A fitted model's guesses (not simulated directly).

* ZrV3GaBi3O8 (space group Pm-3m, #221): ML-r2SCAN estimated energy gap 0.00 eV